compound; space group; method; remark; result
a-(SiO₂)₀.₇₃(MgO)₀.₂₇; -; ML-DFT (r2SCAN); a learned potential made the glass; predicted bandgap energy with band tails included 4.43 eV
SrGe₃O₆; No. 65; ML-r2SCAN, quasi-harmonic to first order; -; average linear CTE at 300 K (r2SCAN) 10.8 ppm/K